ML-r²SCAN predicts that the (-121) surface plane of triclinic Ba3N4Sn3 [P-1] has an E_vac − E_F of 2.85 eV.
ML-r²SCAN+rVV10 predicts that the (11-20) surface of Cs3Sc2Br9 [R-3c] (from the bulk band edges) has an IP of 6.14 eV.
ML-HSE06 gives monoclinic Fe4O13SrY4 [C2/m] an estimated electronic band gap of 3.45 eV.
ML-LDA gives the (20-1) surface plane of monoclinic Fe2NiRb3Zn3 [Cm] an E_vac − E_F of 2.32 eV.
ML-r²SCAN predicts that tetragonal Mo2N6Y3 [I4/mmm] has a resistivity ρ at 300 K of 59 μΩ cm.
ML-r²SCAN predicts that the (01-11) surface of TiOs3Al2 [P-3m1] has a surface energy σ of 3.04 J/m2.
ML-r²SCAN predicts that the (11-24) surface of YbZnAu [P63/mmc] has an E_vac − E_F of 3.38 eV.
ML-r²SCAN gives the (11-20) surface plane of rhombohedral Bi3CaMg3 [R3c] a surface energy σ of 0.45 J/m2.
ML-r²SCAN gives tetragonal AgAuSn4 [I-4m2] a Drude plasma frequency of 6.79 eV.
ML-HSE06 predicts that interstitial Be in NbFeAs [F-43m] (remark: further charges may be stable) has an ε(+/0) − E_v of 1.32 eV.
ML-r²SCAN predicts that tetragonal Pd12Sb3Zn [P4/mmm] has a ΔH_f of -0.39 eV per atom.
ML-r²SCAN predicts that non-crystalline Zr-Si-P (25 at.% Si and 11 at.% P, balance Zr) (remark: a learned potential made the glass; the modulus is about 15% above a fully relaxed glass's) has a Young's modulus of 132 GPa.
ML-r²SCAN predicts that the (010) surface plane of monoclinic MnRu3Sn4Ti4 [Pc] has a surface energy σ of 1.57 J/m2.
ML-RPBE gives the (100) surface of Lu2N [I41/amd] a nitrogen adsorption energy calculated with the RPBE functional of -3.27 eV.
ML-r²SCAN+rVV10 predicts that monoclinic C17H15ClO2 [P2_1] has an electron band mass of 7.4 m₀.
ML-r²SCAN with hybrid band edges predicts that amorphous Zr0.8Al0.2Te1.9 on monolayer MoSe2 (remark: a learned potential made the glass; this method failed a lab check) has an E_c(Zr0.8Al0.2Te1.9) - E_c(MoSe2) of 0.97 eV.
ML-r²SCAN predicts that the (213) surface plane of tetragonal N2Pt2Y3 [I4/mmm] has a F adsorption energy (r2SCAN) of -2.65 eV.
ML-r²SCAN+rVV10 with HSE06 band edges predicts that monolayer BiOCl on VN(100) (remark: this method failed a lab check) has a Schottky barrier height for electrons of -0.39 eV.
ML-r²SCAN gives tetragonal Ba2Ga4In3Sn [P-4m2] a Drude plasma frequency of 4.28 eV.
ML-r²SCAN+rVV10 with HSE06 band edges predicts that 1L-PtTe2 supported on Cd (10-10) (remark: this method failed a lab check) has a Schottky barrier height for electrons of 0.66 eV.
ML-r²SCAN+rVV10 with HSE06 band edges predicts that the cubic PrN (100)/tetragonal HfO2 (001) interface (remark: 4f levels left out) has an E_v(PrN) - E_v(HfO2) of 3.50 eV.
ML-r²SCAN predicts that AlZr3Ge2Se2Te [Pmmn] has a bulk elastic modulus of 99 GPa.
ML-r²SCAN+rVV10 with HSE06 band edges gives rhombohedral Sr3P2O8 (01-12) contacted by monoclinic Nb6C5 (11-1) (remark: this method failed a lab check) a Schottky barrier height for electrons of 2.66 eV.
an ML model of a learned potential gives Ge-Se-Sb-Te glass (26 at.% Se, 22 at.% Sb and 18 at.% Te, balance Ge) a density (d) of 5.25 g/cm³.